Estimates for ideal, clean interfaces

orthorhombic YFeO3 (001)/cubic La2Hf2O7 (110) junction by surrogate r2SCAN+rVV10 => work of separation W_sep 1.3 J/m²
cubic LiGa (111)/hexagonal Cd (0001) junction by surrogate r2SCAN+rVV10 => work of separation W_sep 0.9 J/m²
cubic ErAs (100)/orthorhombic ZrO2 (100) junction by surrogate r2SCAN+rVV10 (remark: this method failed a lab check: work of separation) => work of separation W_sep 1.1 J/m²
Sn(100) on Y2SiO5(001) (X2 oxyorthosilicate structure) by surrogate r2SCAN+rVV10 (remark: this method failed a lab check: a work of adhesion's change between two substrates) => work of separation W_sep 0.6 J/m²